Machine-learning estimates, not calculations

Task: estimate the ML-estimated r²SCAN+rVV10 result for Fd-3m NdMg2(110) on Fm-3m RbBr(110) (remark: this method failed a lab check: work of separation).
Answer: work of separation 0.49 J/m²